Estimates for ideal, clean interfaces

* cubic TaN (100) grown on cubic SrTe (100): ML-predicted r2SCAN+rVV10 (remark: this method failed a lab check: work of separation) work of separation W_sep 0.75 J/m2
* cubic ScPd3 (111) grown on NiAs-type RhTe (10-10): ML-predicted r2SCAN+rVV10 work of separation W_sep 1.86 J/m2